{"compound": "Al₂O₃-SiO₂-Sc₂O₃ glass (43.5 mol% Al₂O₃ and 9.2 mol% Sc₂O₃, balance SiO₂)", "method": "an ML model of a learned potential", "density ρ [g cm⁻³]": 2.8}
{"compound": "GeO₁.₆₆N₀.₂₃ glass", "method": "an ML model of a learned potential", "density ρ [g cm⁻³]": 3.4}